Estimates for ideal, clean interfaces

gallium selenide (0001) (P$\bar{6}$m2) grown on CaZnF$_{4}$(112) (I4$_{1}$/a) was studied in ML-estimated r2SCAN+rVV10, where its W$_{sep}$ equals 0.33 J/m2.
Within ML-estimated r2SCAN+rVV10, Fm-3m CaS(100) on P-3m1 CaZn2As2(10-11) is found to have a W$_{sep}$ of 0.83 J/m2.
potassium arsenide (0001) (P6$_{3}$/mmc) grown on yttrium phosphate (110) (I4$_{1}$/amd) was studied in ML-estimated r2SCAN+rVV10, where its W$_{sep}$ equals 0.67 J/m2.
titanium hydride (112) (I4/mmm) grown on niobium nitride (100) (Fm$\bar{3}$m) was studied in ML-estimated r2SCAN+rVV10, where its W$_{sep}$ equals 2.62 J/m2.
zirconium monogermanide (001) (Pnma) grown on hafnium trisulfide (001) (P2$_{1}$/m) was studied in ML-estimated r2SCAN+rVV10 (remark: this method failed a lab check: work of separation), where its W$_{sep}$ equals 0.99 J/m2.
Pd$_{2}$Ge(11$\bar{2}$1) (P$\bar{6}$2m) grown on TbNiSb(110) (F$\bar{4}$3m) was studied in ML-estimated r2SCAN+rVV10 (remark: this method failed a lab check: work of separation), where its W$_{sep}$ equals 2.15 J/m2.
Within ML-estimated r2SCAN+rVV10, niobium(110) (Im$\bar{3}$m) grown on rhenium(0001) (P6$_{3}$/mmc) is found to have a W$_{sep}$ of 5.26 J/m2.
LiPd(10$\bar{1}$0) (P$\bar{6}$m2) grown on MgRh$_{2}$O$_{4}$(100) (Fd$\bar{3}$m) was studied in ML-estimated r2SCAN+rVV10 (remark: this method failed a lab check: work of separation), where its W$_{sep}$ equals 2.96 J/m2.